Machine-learning estimates for possibly hypothetical materials (not calculations)

compound & symmetry & theory & ε_inf \\
\hline
AgZn2GaSe4 & I-42m & ML-r2SCAN meta-GGA & 7.0 \\